Estimates for ideal, clean interfaces

Q: What does ML-r2SCAN+rVV10 give for the Cu2CdSiS4(010) [Pmn21]/Cu2MgSiS4(010) [Pmn21] interface?
A: The ideal work of separation is 0.7 J/m^2.

Q: What does ML-r2SCAN+rVV10 give for the PdSb2(110) [Pa-3]/TaN(100) [Fm-3m] interface?
A: The ideal work of separation is 1.7 J/m^2.

Q: What does ML-r2SCAN+rVV10 give for P63/mmc Hf(10-11) on Pnnm CrB4(001)?
A: The ideal work of separation is 4.54 J/m^2.

Task: estimate the ML-r2SCAN+rVV10 result for Pm-3m AuZn(111) on P63/mmc Be(10-11).
Answer: ideal work of separation 2.56 J/m^2